Compound & Functional & Grain boundary segregation free energy [eV] \\
\hline
Zr in Mo at 750 K & ML-r2SCAN meta-GGA & -0.60 \\
Ta in Ru at 800 K & ML-r2SCAN meta-GGA & -0.25 \\
zirconium in rhodium at 900 K & ML-r2SCAN meta-GGA & -0.52 \\
Mg in Mo at 850 K & ML-r2SCAN meta-GGA & -0.49 \\
rhodium in titanium at 850 K & ML-r2SCAN meta-GGA & -0.51 \\
Sn in Ru at 450 K & ML-r2SCAN meta-GGA & -0.71 \\
H in Cu at 700 K & ML-r2SCAN meta-GGA & -0.20 \\
As dissolved in Co (hcp) at 550 K & ML-r2SCAN meta-GGA & -0.51 \\
Ga in Cu at 450 K & ML-r2SCAN meta-GGA & -0.23 \\
palladium in ruthenium at 600 K & ML-r2SCAN meta-GGA & -0.38 \\
manganese in platinum at 550 K & ML-r2SCAN meta-GGA & 0.09 \\
iodine in nickel at 700 K & ML-r2SCAN meta-GGA & -1.31 \\
Te in Ti at 650 K & ML-r2SCAN meta-GGA & -0.45 \\
antimony in silver at 450 K & ML-r2SCAN meta-GGA & -0.19 \\
ruthenium in molybdenum at 850 K & ML-r2SCAN meta-GGA & -0.92 \\
vanadium in platinum at 450 K & ML-r2SCAN meta-GGA & -0.01 \\
hafnium in silver at 600 K & ML-r2SCAN meta-GGA & -0.09 \\
lithium in copper at 400 K & ML-r2SCAN meta-GGA & -0.28 \\
indium in titanium at 550 K & ML-r2SCAN meta-GGA & -0.23 \\
manganese in cobalt at 850 K & ML-r2SCAN meta-GGA & -0.25 \\
Sn in Mo at 800 K & ML-r2SCAN meta-GGA & -0.89 \\
manganese in iridium at 400 K & ML-r2SCAN meta-GGA & -0.19 \\
Ru dissolved in Co (hcp) at 850 K & ML-r2SCAN meta-GGA & -0.20 \\
yttrium in silver at 850 K & ML-r2SCAN meta-GGA & -0.37 \\
vanadium in iridium at 450 K & ML-r2SCAN meta-GGA & -0.15 \\
gallium in platinum at 750 K & ML-r2SCAN meta-GGA & -0.09 \\
Au in Pd at 400 K & ML-r2SCAN meta-GGA & -0.18 \\
strontium in copper at 850 K & ML-r2SCAN meta-GGA & -1.93 \\
indium in aluminum at 800 K & ML-r2SCAN meta-GGA & -0.50 \\
potassium in gold at 900 K & ML-r2SCAN meta-GGA & -0.90 \\
hydrogen in titanium at 450 K & ML-r2SCAN meta-GGA & 0.00 \\
niobium in gold at 700 K & ML-r2SCAN meta-GGA & -0.19 \\